{"formula": "LiBeGaTe₃", "sg": "Imm2", "xc": "ML-r²SCAN+rVV10", "modulus of elasticity in shear [GPa]": 20.6}
{"formula": "Ba2HfZrN4", "sg": "I-4", "xc": "ML-r²SCAN", "modulus of elasticity in shear [GPa]": 32.5}
{"formula": "Sr₇B₁₀S₆O₁₆", "sg": "C2/c", "xc": "ML-r²SCAN", "modulus of elasticity in shear [GPa]": 30.1}
{"formula": "Be5CuAs2P3", "sg": "P2221", "xc": "ML-r²SCAN", "modulus of elasticity in shear [GPa]": 69}
{"formula": "K₅Hg₂Te₅", "sg": "C2/m", "xc": "ML-r²SCAN+rVV10", "modulus of elasticity in shear [GPa]": 8.9}
{"formula": "Ni₄Cr₂Si₇", "sg": "C2/m", "xc": "ML-r²SCAN", "modulus of elasticity in shear [GPa]": 102}
{"formula": "CaPbS₂", "sg": "I4₁/amd", "xc": "ML-r²SCAN", "modulus of elasticity in shear [GPa]": 34.5}
{"formula": "Sc₆MgRh₅", "sg": "Immm", "xc": "ML-r²SCAN", "modulus of elasticity in shear [GPa]": 48.1}